Rough figures, taken from calculations and perturbed at random.

With exchange and correlation described by approximate r²SCAN+rVV10 with HSE06 band edges, the φ_Bp for Pnma Cr3C(010) on P3121 Se(10-10) (remark: this method failed a lab check: a barrier's change between two metals on one substrate) is about 0.15 eV.
With approximate r²SCAN+rVV10 with HSE06 band edges, the φ_Bp for HfO2 (010) [Pbca] contacted by cubic HoHg (100) (remark: this method failed a lab check: a barrier's change between two metals on one substrate; 4f levels left out) is about 5.36 eV.
Q: What is the approximate r²SCAN+rVV10 with HSE06 band edges φ_Bp for orthorhombic SrBi2Ta2O9 (100) contacted by tetragonal Cr5B3 (001) (remark: this method failed a lab check: a barrier's change between two metals on one substrate)? A: about 2.34 eV.
For the φ_Bp of monoclinic TaON (11-1) contacted by tetragonal Ti5Si4 (100) (remark: this method failed a lab check: a barrier's change between two metals on one substrate), approximate r²SCAN+rVV10 with HSE06 band edges yields 2.20 eV.
For a film of MoB on Ge (110) (remark: this method failed its lab check), the φ_Bp expected from approximate r²SCAN with HSE06 band edges is 0.3 eV.
According to approximate r²SCAN with HSE06 band edges, the φ_Bp for the largely disordered Sc3Ru/a-Al2O3 interface (remark: a learned potential made the glass; doubtful) equals about 5.16 eV.
Using approximate r²SCAN+rVV10 with HSE06 band edges, we find that the φ_Bp for monoclinic Ba3P14 (011) contacted by hexagonal WN (10-10) (remark: this method failed a lab check: a barrier's change between two metals on one substrate) is about 1.4 eV.
According to approximate r²SCAN with HSE06 band edges, the φ_Bp for a film of Re3B on GaSb (110) (remark: this method failed its lab check) equals about 0.31 eV.
The entry for orthorhombic AlInN2 (100) [wurtzite (11-20)] contacted by trigonal Ti2O (01-11) (remark: this method failed a lab check: a barrier's change between two metals on one substrate) records the approximate r²SCAN+rVV10 with HSE06 band edges φ_Bp as about 1.83 eV.
Here the φ_Bp for a film of Pt3Si on CdSe (000-1) (remark: this method failed its lab check) is given by approximate r²SCAN with HSE06 band edges as about 1.77 eV.
The approximate r²SCAN with HSE06 band edges functional places the φ_Bp for a film of Bi on AlGaSb2 (001) (remark: this method failed a lab check: a barrier's change between two contacts on one III–V crystal; this method failed a lab check: a barrier's change between two nitrides or other such compounds on Si or Ge) at 0.06 eV.
For the φ_Bp for a film of PtPb4 on AlGaN2 (10-10) (remark: this method failed its lab check), the approximate r²SCAN with HSE06 band edges value is about 2.01 eV.
With the approximate r²SCAN+rVV10 with HSE06 band edges functional, the φ_Bp for orthorhombic Al2TiO5 (010) contacted by cubic SrHg (110) (remark: this method failed a lab check: a barrier's change between two metals on one substrate) works out to 4.37 eV.
Method: approximate r²SCAN with HSE06 band edges; property: φ_Bp; structure: a film of MnAs on Si (110) (remark: this method failed its lab check); value: about 0.8 eV.
